Machine-learning estimates, not calculations

With ML-estimated r2SCAN+rVV10, we obtain for cubic NdCd(111) with a hexagonal Co(0001) overlayer an ideal work of separation of 2.9 J/m^2.
With ML-estimated r2SCAN+rVV10, we obtain for Ti(0001) on MoSi-ended Mo3Si(001) (A15 structure) (remark: this method has passed no lab check, and failed one on pairs that react) an ideal work of separation of 4.7 J/m^2.
Calculations on rhombohedral NaScO₂(0001) with a cubic NiSi₂(111) overlayer with ML-estimated r2SCAN+rVV10 (remark: this method failed a lab check: work of separation) yield an ideal work of separation of 0.6 J/m^2.
Calculations on tetragonal CoF₂(110) with a cubic NbC(100) overlayer with ML-estimated r2SCAN+rVV10 (remark: this method failed a lab check: work of separation) yield an ideal work of separation of 1.3 J/m^2.
Calculations on orthorhombic BaMgF₄(010) with a W(110) (Pm-3n) overlayer with ML-estimated r2SCAN+rVV10 (remark: this method failed a lab check: work of separation) yield an ideal work of separation of 0.9 J/m^2.
With ML-estimated r2SCAN+rVV10, we obtain for tetragonal MnF₂(100) with a cubic V₃Sb(100) overlayer (remark: this method failed a lab check: work of separation) an ideal work of separation of 1.8 J/m^2.
With ML-estimated r2SCAN+rVV10, we obtain for orthorhombic Ca₂Al₂O₅(010) with a rhombohedral LaAlO₃(11-20) overlayer an ideal work of separation of 3.4 J/m^2.
With ML-estimated r2SCAN+rVV10, we obtain for P21/m ZrTe3(001) on Fm-3m MgO(100) (remark: this method failed a lab check: work of separation) an ideal work of separation of 0.4 J/m^2.